Properties predicted by machine learning for materials that may not exist (not simulated directly):

| Crystal | Space group | System | Theory | Remark | Midgap formation energy [eV] |
|---|---|---|---|---|---|
| Ni2O2(TeO3) | Aem2 | O vacancy, in the growth that favours it most | ML-r2SCAN+rVV10 with HSE06 band edges | further charges may be stable | 0.86 |
| ordered Ba₀.₅Ca₀.₅O | Pnma | sulfur replacing oxygen, in the growth that favours it most | ML-r2SCAN with HSE06 band edges | further charges may be stable | 1.76 |
| Zn₂BaAs₂ | P3̄m1 | arsenic self-interstitial, in the growth that favours it most | ML-r2SCAN+rVV10 with HSE06 band edges | further charges may be stable | 2.48 |
| BaMg₃C₄O₁₂ | R32 | bromine replacing oxygen, in the growth that favours it most | ML-r2SCAN with HSE06 band edges | further charges may be stable | 3.60 |